Estimated by a model fitted to DFT

surrogate HSE06 run on silicon carbide (F-43m), migration of the Bi(C)–V(C) pair, 3C, singly negative finished: migration barrier = 5.28 eV